Estimated by a model fitted to DFT

crystal & symmetry & system & method & result \\
\hline
quartz (SiO2) & P3221 & complex of a single N interstitial and Na at a site normally held by Si at nearest-neighbour separation & ML-HSE06 & binding energy (positive if they attract) (between neutral defects) 4.54 eV \\
InGaZnO4 & P2/m & Na in place of one Zn atom beside As substituting for Ga, an ordered alloy & ML-predicted HSE06 & binding energy, neutral complex from neutral partners 2.92 eV \\
beta-Si3N4 & P63/m & Mg substituting for Si in the first coordination shell of Na on the Si sublattice & estimated HSE06 & binding energy of the pair in charge state +1 2.02 eV \\
sapphire (Al2O3) & - & first-neighbour pair formed by one Te atom in place of a host O atom and the Cu_Al substitutional defect & ML-predicted HSE06 & charge-conserving binding energy for Cu_Al(-1) + Te_O(+2) → Cu_Al–Te_O(+1) 2.63 eV \\